Neural-network predictions for possibly hypothetical materials

At the ML-r2SCAN meta-GGA level, largely disordered BeTa deposited on Al2O3 (remark: a learned potential made the glass) shows a work of adhesion Wad for rigid separation of 3.56 J/m2.